Neural-network predictions for known or invented materials (not calculations):

(10-12) hexagonal GdZnCu surface [P6$_{3}$/mmc]
functional: ML-DFT (r2SCAN)
workfunction: 3.37 eV

trigonal Li$_{2}$MgS$_{2}$ [P3m1]
functional: ML-DFT (r2SCAN)
average electron effective mass: 0.43 m0

trigonal Ga$_{2}$Ta$_{3}$W$_{3}$N$_{9}$ [P31m]
functional: ML-DFT (r2SCAN)
elastic shear modulus: 76 GPa

Ba2InWO6 [Fm-3m], neutral In vacancy, In-rich
functional: ML-r2SCAN+U
formation energy E$_{f}$: 0.65 eV